Estimates, from a fitted model

Table. ML-estimated static relative permittivity.
GdTmO3 (Pnma) is 23
Rb3Bi2Cl9 is 12
ZnPdMoO6 is 16
Sr2Si2CuO7 is 7.9
Cs6RbMn2IBr10 is 6.0
PtSc2S4 is 15
Gd6Mn3SiCu3O20 is 17
Ca3(AsO4)2 is 15
LiCuAsO4 is 8
Er2NiS4 is 17
In12IrO20 is 16
SrSnGeO5 is 14
PbC3O8 is 7.5
Rb2Si2Pb2O7 is 12
Y3PtGa5S4.2Se9.8 is 13
Rb2LiYbP2O8 is 9